ML estimates for possibly hypothetical materials

Pb2Bi3SbO12 (P312, No. 149) by ML-HSEsol -> formation energy from the elements -1.0 eV atom⁻¹
Ba2ZrWO6 (Fm-3m), neutral O vacancy, O-rich by ML-DFT-r2SCAN -> defect formation enthalpy ΔHf 6.5 eV
amorphous SiO2/HfO2 with a mixed-oxide dipole layer (75% V, 25% Ce) by ML-DFT-r2SCAN (remark: a learned potential made the glass; this method failed a lab check; the HfO2 is largely crystalline) -> shift in threshold voltage -0.36 V
YRuO4 (P2_1/c, No. 14) by ML-DFT-r2SCAN -> mh 5 m_0
a-P0.81Sb0.11Ge0.08 by ML-r2SCAN+rVV10 (remark: a learned potential made the glass) -> density ρ 3.3 g/cc
SnO2 (P3_121, No. 152), nitrogen replacing oxygen (N_O) by ML-DFT-r2SCAN (remark: further charges may be stable) -> (-/0) CTL above the VBM 2.8 eV
PbZr0.25Ti0.75O3–SrHf0.75Sn0.25O3 heterointerface (substrate: NdGaO3(001)) by an ML model of a dielectric-dependent hybrid + spin-orbit coupling (remark: this method failed a lab check) -> conduction band offset (second layer relative to the first layer) 2.8 eV
Ga(010) on LiGaO2(010) (β-NaFeO2 structure) by ML-r2SCAN+rVV10 with HSE06 band edges -> electron barrier height 1.4 eV
KScP2O7 (P2_1/c, No. 14) by ML-DFT-r2SCAN -> high-frequency dielectric constant 2.6
Fe4Ni3Pt2 (I4/mmm, No. 139), (310) face by ML-DFT-r2SCAN -> E_surf 2.2 J m⁻²
Ag2WSe4 (I-42m, No. 121) by ML-DFT-r2SCAN -> static dielectric constant 7
amorphous B65Si19Y16 oxynitride with 72% N by ML-DFT-r2SCAN (remark: a learned potential made the glass) -> static k value 9